Surrogate-model predictions

P$\bar{3}$m1 Ta$_{2}$C (0001)/Pm$\bar{3}$m TaIr$_{3}$ (110) junction | estimated r2SCAN+rVV10 | work of separation 6.63 J/m²
Fm$\bar{3}$m Cu (110)/Pmmn TaNi$_{3}$ (010) junction | estimated r2SCAN+rVV10 | work of separation 4.09 J/m²